ML estimates for possibly hypothetical materials (not first-principles results):

formula & symmetry & theory & high-frequency dielectric constant ε$_{∞}$ (r2SCAN) \\
\hline
MoCa$_{3}$O$_{6}$ & P2$_{1}$/c & ML-DFT-r2SCAN & 4.39 \\